A fitted model's guesses for materials that may not exist (not first-principles results).

We ran ML-HSE06 on a (1 0 1̄) slab of Zn₂SnSiP₄ (space group No. 2) (from the bulk band edges) and found that its ionization potential (IP) is 5.58 eV.